Machine-learning estimates, not calculations

According to ML-r2SCAN+rVV10, the NdS₂(010)/cubic BN(100) interface has a W_sep of 1.36 J/m^2. According to ML-r2SCAN+rVV10, Pm-3m RbAu(110) on R-3m Ba3Nb2O8(01-12) has a W_sep of 0.71 J/m^2. At the ML-r2SCAN+rVV10 level, the Cd(0001)/CsICl₂(11-20) interface (remark: this method failed a lab check: work of separation) shows a W_sep of 0.29 J/m^2. At the ML-r2SCAN+rVV10 level, the tetragonal MoO₂(101)/CoAl(100) interface shows a W_sep of 3.81 J/m^2. According to ML-r2SCAN+rVV10, the TaRu(101)/ZrW₂(110) interface has a W_sep of 5.15 J/m^2. According to ML-r2SCAN+rVV10, Ir(001) in contact with V-terminated V₃Si(001) (A15 structure) (remark: this method has passed no lab check, and failed one on pairs that react) has a W_sep of 5.9 J/m^2. According to ML-r2SCAN+rVV10, the V₃Ge(111)/RhSi(111) interface has a W_sep of 5.22 J/m^2. At the ML-r2SCAN+rVV10 level, the ZrSiO₄(110)/CsICl₂(10-11) interface shows a W_sep of 0.66 J/m^2. At the ML-r2SCAN+rVV10 level, the Ir(111)/BaZrN₂(001) interface (remark: this method failed a lab check: work of separation) shows a W_sep of 1.67 J/m^2. According to ML-r2SCAN+rVV10, Pnma Ir2Si(001) on Pnma SrNbO3(010) has a W_sep of 2.67 J/m^2. At the ML-r2SCAN+rVV10 level, R-3c Al2O3(11-23) on P4/nmm BiOF(001) shows a W_sep of 1.14 J/m^2. According to ML-r2SCAN+rVV10, the Na(100)/YF₃(010) interface (remark: this method failed a lab check: work of separation) has a W_sep of 0.41 J/m^2.